Output of a DFT surrogate:

Calculations on orthorhombic La10Ta3Fe5As2O35 (Imma, orthorhombic) with ML-HSE06 yield an electronic permittivity of 4.77.

With ML-r²SCANh, we obtain for Y3Mg2AlSi2O12 garnet (I41/acd, tetragonal) an electronic permittivity of 3.26.

With ML-r2SCAN, we obtain for Cs2Hf6O13 (C2/m) an electronic permittivity by r2SCAN of 3.66.

Calculations on CaMn6SiO12 (I41/acd) with ML-HSE06 yield an electronic permittivity of 4.83.

Calculations on monoclinic Be3Ge5Re4O6N10 (Cm, monoclinic) with ML-r2SCAN yield an electronic permittivity by r2SCAN of 6.77.

Calculations on trigonal Cs4ZnCd3Pb2S8 (P3m1, trigonal) with ML-HSE06, on the structure from r²SCAN+rVV10 yield an electronic permittivity in HSE06 of 5.06.

With ML-r2SCAN, we obtain for Cs7Hg5As3S13 (Cm) an electronic permittivity by r2SCAN of 4.38.

With ML-r2SCAN, we obtain for hexagonal HgZn4Te5 (P63mc, hexagonal) an electronic permittivity by r2SCAN of 8.5.

With ML-r²SCAN+U and HSE06, we obtain for trigonal KNiInCl6 (P-31c, trigonal) an electronic permittivity of 2.83.

Calculations on triclinic BaRh(AsO4)2 (P1, triclinic) with ML-r²SCAN+U and HSE06 yield an electronic permittivity of 4.07.

With ML-HSE06, we obtain for rhombohedral Sr2BSi3O5N3 (R3, rhombohedral) an electronic permittivity of 2.98.

Calculations on cubic Zr3Pt3Sn4 (I-43d, cubic) with ML-r2SCAN yield an electronic permittivity of 27.5.

Calculations on tetragonal Ba2Ca3O5 (I4/mmm, tetragonal) with ML-r2SCAN yield an electronic permittivity by r2SCAN of 3.81.

With ML-HSE06, we obtain for orthorhombic Ho3AlSe6 (Cmc21, orthorhombic) an electronic permittivity of 6.41.

With ML-r2SCAN, we obtain for rhombohedral AgMoO3H (R-3, rhombohedral) an electronic permittivity of 5.32.

Calculations on monoclinic Zr2Se3O3 (Pm, monoclinic) with ML-HSE06 yield an electronic permittivity of 6.68.